formula  theory  remark  work of separation [J/m²]
Pm-3m ZrRh3 (110)/P21/c SrNb2O6 (010), lattice match 2  ML-r2SCAN+rVV10  this method failed a lab check  1.83
P63/mmc Hf2S (10-10)/Fm-3m HfO2 (111)  ML-r2SCAN+rVV10  this method failed a lab check  1.51
Cc Cu2GeS3 (010)/Pbam PbZrO3 (001)  ML-r2SCAN+rVV10  this method failed a lab check  0.98
Cmcm Fe3Al2Si4 (010)/Pm-3m TiRe (110)  ML-r2SCAN+rVV10  this method failed a lab check  4.54
F-43m GaAs (110)/I4/mmm Sr4P2O (101)  ML-r2SCAN+rVV10  this method failed a lab check  0.82
Im-3m Na (110)/F-43m ThNiSn (100)  ML-r2SCAN+rVV10  this method failed a lab check  1.08
Fm-3m Xe (111)/Fm-3m Rb2O (111)  ML-r2SCAN+rVV10  this method failed a lab check  0.12
P63/mmc AgAlO2(10-10) on P-3m1 Mg3Nb6O11(11-20)  ML-r2SCAN+rVV10  this method failed a lab check  1.57
Pm-3m Ca3SnO (110)/Pm-3m PrMg (100)  ML-r2SCAN+rVV10  this method failed a lab check  1.23
I4/mmm SnF4 (001)/P213 RuSi (100)  ML-r2SCAN+rVV10  this method failed a lab check  0.75
I4/mmm In (001)/I-42m Ag2ZnSnS4 (001)  ML-r2SCAN+rVV10  this method failed a lab check  0.75
Fm-3m Cs2PbCl6 (111)/F-43m ZnTe (100), lattice match 2  ML-r2SCAN+rVV10  this method failed a lab check  0.53
Pm-3m NiAl(110) on P21/m HfS3(001)  ML-r2SCAN+rVV10  this method failed a lab check  0.92
P-3m1 CaZn2As2 (0001)/Fm-3m CdF2 (111)  ML-r2SCAN+rVV10  this method failed a lab check  0.66
Fd-3m ScNi2 (110)/F-43m AlP (110)  ML-r2SCAN+rVV10  this method failed a lab check  2.74
P63mc AlN(10-10) on P-3m1 MgBe2N2(0001)  ML-r2SCAN+rVV10  this method failed a lab check  1.40
Im-3m Na (100)/Fm-3m PbTe (110)  ML-r2SCAN+rVV10  this method failed a lab check  0.74
P42/n Nb3Si (100)/Pa-3 MgTe2 (100)  ML-r2SCAN+rVV10  this method failed a lab check  2.40
C2/m TaTe2 (20-1)/P63/mmc InGaO3 (10-12)  ML-r2SCAN+rVV10  this method failed a lab check  0.39
P6/mmm NbAu2(10-10) on Fm-3m BaO(100)  ML-r2SCAN+rVV10  this method failed a lab check  1.90
P-4m2 InGaAs2(112) [zincblende (110)] on Fm-3m Cu(110), fit 2  ML-r2SCAN+rVV10  this method failed a lab check  1.87
Fm-3m ZrO2 (111)/Pnma YScO3 (001)  ML-r2SCAN+rVV10  this method failed a lab check  2.49
P63mc ZnO(11-20) on Fd-3m Ge(110), fit 2  ML-r2SCAN+rVV10  this method failed a lab check  1.23
Im-3m Li (100)/P63mc ZnO (11-20)  ML-r2SCAN+rVV10  this method failed a lab check  2.22
Fm-3m Ba2MgWO6 (110)/I-42d CuAlSe2 (110)  ML-r2SCAN+rVV10  this method failed a lab check  0.98
Cmcm V2B3(010) on P3121 GeO2(10-11)  ML-r2SCAN+rVV10  this method failed a lab check  3.07
P4/nmm BiOCl (001)/Pnma Ni2Si (001)  ML-r2SCAN+rVV10  this method failed a lab check  0.59
P21 HfZrO4 (001) [ferroelectric hafnia (100)]/P-3m1 Ag2F (01-11)  ML-r2SCAN+rVV10  this method failed a lab check  1.35
Pnma GeSe(001) on Pnma CaSnO3(001), fit 2  ML-r2SCAN+rVV10  this method failed a lab check  0.79
C2/m CoGe (100)/P63/mmc InSe (0001)  ML-r2SCAN+rVV10  this method failed a lab check  0.61
Fm-3m SrTe(100) on P42/mnm IrO2(110)  ML-r2SCAN+rVV10  this method failed a lab check  1.46
I4/mcm CuAl2(110) on P-4m2 CdZnTe2(100) [zincblende (110)]  ML-r2SCAN+rVV10  this method failed a lab check  0.78